Estimates for ideal, clean interfaces

formula & functional & remark & result \\
\hline
cubic NbFeSb(110) on rhombohedral ZnTiO3(10-14) & ML-estimated r2SCAN+rVV10 & - & interface separation energy 1.52 J/m2 \\
cubic HoS(100) on orthorhombic InOF(100) & ML-estimated r2SCAN+rVV10 & this method failed a lab check: work of separation & interface separation energy 2.5 J/m2 \\
tetragonal HfO2(100) on orthorhombic LaYO3(001) & ML-estimated r2SCAN+rVV10 & - & interface separation energy 2.61 J/m2 \\
triclinic Ca2V2O7(100) on cubic BaTe(100) & ML-estimated r2SCAN+rVV10 & - & interface separation energy 0.99 J/m2 \\
P63/mmc Cr2AlC(0001) on I4/mmm ZrAl3(001) & ML-estimated r2SCAN+rVV10 & - & interface separation energy 4.53 J/m2 \\
hexagonal MoC(11-20) on orthorhombic Ag3PS4(010) & ML-estimated r2SCAN+rVV10 & this method failed a lab check: work of separation & interface separation energy 1.93 J/m2 \\
Fd-3m HfW2(111) on Fm-3m Al(100) & ML-estimated r2SCAN+rVV10 & - & interface separation energy 4.81 J/m2 \\
W(111) [Pm-3n] on cubic Rh(111) & ML-estimated r2SCAN+rVV10 & - & interface separation energy 5.77 J/m2 \\
Al(111)/TiSi(210) & ML-estimated r2SCAN+rVV10 & this method has passed no lab check, and failed one on pairs that react & work of interfacial separation per unit area 2.11 J/m2 \\
orthorhombic Cu2MgSiS4(010) on trigonal MgCl2(0001) & ML-estimated r2SCAN+rVV10 & - & interface separation energy 0.21 J/m2 \\
Ia-3 Sc2O3(110) on R-3c GaF3(10-14) & ML-estimated r2SCAN+rVV10 & - & interface separation energy 2.13 J/m2 \\
cubic HoAuSn(110) on rhombohedral Y6WO12(01-12) & ML-estimated r2SCAN+rVV10 & - & interface separation energy 1.81 J/m2 \\
rhombohedral LiCoO2(0001) on rhombohedral CaCO3(10-11) & ML-estimated r2SCAN+rVV10 & - & interface separation energy 1.02 J/m2 \\
cubic Na(100) on orthorhombic Sr3As4(110) & ML-estimated r2SCAN+rVV10 & this method failed a lab check: work of separation & interface separation energy 0.62 J/m2 \\
Fdd2 Y3Ge5(001) on Fm-3m KH(100) & ML-estimated r2SCAN+rVV10 & this method failed a lab check: work of separation & interface separation energy 0.51 J/m2 \\
cubic ScPtSb(110) on cubic GaN(110) & ML-estimated r2SCAN+rVV10 & - & interface separation energy 2 J/m2 \\
Pm-3m CsAu(110) on Fm-3m PbSe(110) & ML-estimated r2SCAN+rVV10 & - & interface separation energy 0.73 J/m2 \\
orthorhombic HfTe5(010) on orthorhombic RuAl2(001) & ML-estimated r2SCAN+rVV10 & this method failed a lab check: work of separation & interface separation energy 0.91 J/m2 \\
hexagonal Ho(10-11) on cubic ScN(100) & ML-estimated r2SCAN+rVV10 & this method failed a lab check: work of separation & interface separation energy 1.86 J/m2 \\
hexagonal Hf(10-10) on rhombohedral RbHoS2(10-14) & ML-estimated r2SCAN+rVV10 & this method failed a lab check: work of separation & interface separation energy 1.54 J/m2 \\
cubic ZrW2(100) on orthorhombic ZrSi2(001) & ML-estimated r2SCAN+rVV10 & - & interface separation energy 4.09 J/m2 \\
tetragonal Ti5Si4(101) on cubic LuPd(100) & ML-estimated r2SCAN+rVV10 & - & interface separation energy 3.28 J/m2 \\
Hf(0001)/YSi(010) & ML-estimated r2SCAN+rVV10 & this method has passed no lab check, and failed one on pairs that react & work of interfacial separation per unit area 2.34 J/m2 \\
cubic ScAl3(100) on tetragonal FePd(001) & ML-estimated r2SCAN+rVV10 & - & interface separation energy 4.35 J/m2 \\